Neural-network predictions for possibly hypothetical materials (not calculations)

[ML-r2SCAN+rVV10] cubic GaAs (100) on cubic Mg2Sn (110) (remark: this method failed a lab check): interfacial work of separation = 1.09 J m⁻²
[ML-HSEsol] BaPScHfS6 [Pc]: estimated energy band gap = 2.33 eV
[ML-HSE06 with spin–orbit coupling] junction between GaAs0.8125Sb0.1875 and In0.25Ga0.75P on GaAs(110) (remark: this method failed a lab check): conduction band step from GaAs0.8125Sb0.1875 to In0.25Ga0.75P = 0.20 eV
[ML-DFT (r2SCAN)] U7Tc14Ni9Pt2W [Ima2], (211) surface: vacuum work function = 3.97 eV
[ML-HSE06 with spin–orbit coupling] In0.625Ga0.375As0.875P0.125/MgS on ZnSe(001) (remark: this method failed a lab check): conduction band step from In0.625Ga0.375As0.875P0.125 to MgS = 1.01 eV
[ML-DFT (r2SCAN)] terbium vanadate (TbVO4) [I41/amd]: incompressibility = 145 GPa
[ML-r2SCAN+rVV10] Si–B–O–N glass (31.3 at.% Si, 7.3 at.% B, 36.8 at.% O and 24.5 at.% N) (remark: a learned potential made the glass): mass density ρ_m = 2.48 g/cm^3
[ML-r2SCAN+rVV10] Ag (111) contact to 1L-GeS: energy per unit area to separate the interface into unrelaxed slabs = 0.81 J m⁻²
[ML-r2SCAN+rVV10 with HSE06 band edges] cubic NbC (100) contact on rhombohedral MgCN2 (11-20) (remark: this method failed a lab check): n-SBH = 2.17 eV
[ML-r2SCAN+rVV10] Cs3Rb3V2S8 [Pnma]: electron band mass = 4.8 m0
[ML-DFT (r2SCAN)] In5Ga3 [Cmmm]: ħω_p = 9.17 eV
[ML-r2SCAN+rVV10] F-43m CdS(110) on R-3m NiCl2(0001) (remark: this method failed a lab check): interfacial work of separation = 0.19 J m⁻²
[ML-r2SCAN+rVV10] CsScS2 [P63/mmc]: effective hole mass = 0.98 m0
[ML-HSEsol] CsAgP [P42/mcm]: estimated energy band gap = 1.06 eV
[ML-DFT (r2SCAN)] amorphous SiO2/HfO2 with an oxide layer of 75% Lu and 25% Sc (remark: a learned potential made the glass; this method failed a lab check; the HfO2 is largely crystalline): shift in threshold voltage = -0.216 V
[an ML model of the study of adsorption in HSE06+D4 (starting from r2SCAN's structures)] CuTl2As [R3m], (10-14) surface: adsorption energy of hydrogen from HSE06 with the D4 dispersion correction = 0.11 eV
[ML-r2SCAN+rVV10] bilayer of Na2MoS4 (remark: this method failed a lab check): work of adhesion = 0.227 J m⁻²
[ML-r2SCAN+rVV10] Ca–Ti–Sr–Si–O glass (14.6 at.% Ca, 12.6 at.% Ti, 6.9 at.% Sr, 6.5 at.% Si and 59.5 at.% O) (remark: a learned potential made the glass): mass density ρ_m = 3.47 g/cm^3
[ML-DFT (r2SCAN)] Ba9Cr4Co2O24 [Cc]: high-frequency dielectric constant = 4.16
[ML-r2SCAN+rVV10 with HSE06 band edges] tetragonal HgCdTe2 (001) [zincblende (100)]/hexagonal SrCuAs (10-10) stack: valence band step from SrCuAs to HgCdTe2 = -1.05 eV
[ML-r2SCAN+rVV10] monolayer PtTe2 on VN(100): energy per unit area to separate the interface into unrelaxed slabs = 0.69 J m⁻²
[ML-DFT-PBEsol] NaCd4O4 (001) [I4/m]: vacuum work function = 3.30 eV
[ML-DFT (r2SCAN)] Cs6Ti2O7 (10-2) [P21/c]: surface formation energy = 0.26 J m⁻²
[ML-r2SCAN+rVV10 with HSE06 band edges] Bi (0001)/Ca-terminated CaTiO3 (010) (orthorhombic perovskite structure) interface: n-SBH = 2.04 eV
[ML-r2SCAN+rVV10] Fr2K3Sn2SbAs2 [P42mc], at 300 K: κ_L (isotopically pure) = 0.312 W m-1 K-1
[ML-r2SCAN+rVV10 with HSE06 band edges] ordered Ga0.5In0.5Sb [P-4m2], Sb on the In site, in the growth that favours it most (remark: further charges may be stable): formation energy with the Fermi level at midgap = 1.13 eV
[ML-DFT (r2SCAN)] V3Sn2N (110) [P4132]: vacuum work function = 4.36 eV
[an ML model of the study of a defect (r2SCAN, against HSE06's band edges, with one trapped carrier's self-interaction removed)] CsNaLiAlS3 [Cc], Na vacancy (remark: further charges may be stable): defect formation energy E_f (E_F at midgap, most favorable chemical potentials) = -0.04 eV
[ML-DFT (r2SCAN)] Ba2AlGe2 [P42/mmc]: modulus of rigidity (G) = 22.2 GPa
[an ML model of a dielectric-dependent hybrid with spin–orbit coupling] junction between β-AlGaO3 and β-Al1.5Ga0.5O3 on β-Ga2O3(010) (remark: this method failed a lab check): valence band step from β-Al1.5Ga0.5O3 to β-AlGaO3 = 0.13 eV
[an ML model of a dielectric-dependent hybrid with spin–orbit coupling] junction between β-Al1.25In0.5Ga0.25O3 and β-Al1.5In0.5O3 on β-Al1.25In0.25Ga0.5O3(−201) (remark: this method failed a lab check): valence band step from β-Al1.5In0.5O3 to β-Al1.25In0.5Ga0.25O3 = 0.16 eV
[ML-hybrid DFT (HSE06)] magnesium silicon phosphide (MgSiP2) [Pna21], As replacing Si (remark: further charges may be stable): E(1+/0) - E_VBM = 1.55 eV